Properties predicted by machine learning for real and hypothetical materials (not simulated directly).

hexagonal GaN (10-10) covered by L12 Ni₃Si (110); ML-r²SCAN+rVV10 (remark: this method failed a lab check); work of separation 2.88 J/m²
Fm-3m CaF2(110) on Fd-3m Ge(100); ML-r²SCAN+rVV10 (remark: this method failed a lab check); work of separation 0.47 J/m²
SiO₂ (001) [I-42d] covered by tetragonal MoSi₂ (101); ML-r²SCAN+rVV10 (remark: this method failed a lab check); work of separation 1.78 J/m²
P63/mmc SrAgP(0001) on R-3m RbLaO2(0001); ML-r²SCAN+rVV10 (remark: this method failed a lab check); work of separation 0.87 J/m²
ferroelectric orthorhombic ZrO₂ (110) covered by δ-Ni₂Si (100); ML-r²SCAN+rVV10 (remark: this method failed a lab check); work of separation 2.10 J/m²
cubic Co₂MnSi (211) covered by rhombohedral PdCoO₂ (0001), lattice match 3; ML-r²SCAN+rVV10 (remark: this method failed a lab check); work of separation 5.06 J/m²
orthorhombic InGaN₂ (010) [wurtzite (10-10)] covered by cubic GaP (110); ML-r²SCAN+rVV10 (remark: this method failed a lab check); work of separation 1.59 J/m²
orthorhombic CaBr₂ (110) covered by cubic LaB₆ (111); ML-r²SCAN+rVV10 (remark: this method failed a lab check); work of separation 0.33 J/m²
P-62m SrAs(10-10) on F-43m GaAs(110); ML-r²SCAN+rVV10 (remark: this method failed a lab check); work of separation 1.03 J/m²
monoclinic SrBi₂O₄ (100) covered by fcc Pt (111), lattice match 2; ML-r²SCAN+rVV10 (remark: this method failed a lab check); work of separation 0.97 J/m²
Pnma Sr2Sn(001) on Cmc21 Al4CO4(110); ML-r²SCAN+rVV10 (remark: this method failed a lab check); work of separation 1.36 J/m²
Pmn21 Cu2ZnSiS4(010) on R-3m Pt2Te3(0001); ML-r²SCAN+rVV10 (remark: this method failed a lab check); work of separation 0.38 J/m²
P42/mnm MoO2(100) on I-42d CuInSe2(101); ML-r²SCAN+rVV10 (remark: this method failed a lab check); work of separation 0.52 J/m²
cubic Pd₃Sn (100) covered by orthorhombic AlGaN₂ (010) [wurtzite (10-10)]; ML-r²SCAN+rVV10 (remark: this method failed a lab check); work of separation 2.61 J/m²
tetragonal Bi₂O₂Te (101) covered by α2-Ti₃Al (10-10); ML-r²SCAN+rVV10 (remark: this method failed a lab check); work of separation 3.07 J/m²
P21/c HfO2(10-1) on R-3m Ba3V2O8(01-12); ML-r²SCAN+rVV10 (remark: this method failed a lab check); work of separation 1.43 J/m²